Calculated results with some random noise added

With approximate HSE06, we obtain for substitutional Sc on the Hf sublattice next to a V_O vacancy in ferroelectric orthorhombic HfO2 an association energy for Sc_Hf(0) + v_O(+2) → Sc_Hf–v_O(+2) of 0.44 eV.
With approximate HSE06, we obtain for a nearest-neighbor pair of interstitial oxygen and an Y_Al substitution in α-Al2O3 a location of ε(+1/0) above the valence band edge of 1.34 eV.